compound  symmetry  theory  intrinsic resistivity at 300 K [μΩ-cm]
LaTiBiC  P-42m  ML-r²SCAN  45.6
HfTi2Ge  I41/a  ML-r²SCAN  113